Output of a DFT surrogate (not calculations):

[ML-r2SCAN+rVV10] ordered RbSb0.5As0.5 (P2_1/c, No. 14), (22-1) facet: ionization potential (IP) = 2.47 eV
[ML-DFT (r2SCAN)] AlBF6 (Fm-3m), (110) surface: ionization potential (IP) = 10.19 eV